Rough figures, taken from calculations and perturbed at random

## α-quartz SiO2 (P3221), Zr_Si-Cu_i pair
approximate HSE06 results
remark: the host may rearrange around Zr_Si–Cu_i(-1)
E(+1/-1) − E_VBM: 5.72 eV